Estimates for ideal, clean interfaces

| Formula | Method | Work of separation [J/m²] |
|---|---|---|
| Nb4O5(201)/V3Ge(111) | ML-estimated r2SCAN+rVV10 | 3.1 |
| I4/mcm CoSn2(110) on P63/mmc Ti(0001) | ML-estimated r2SCAN+rVV10 | 3.4 |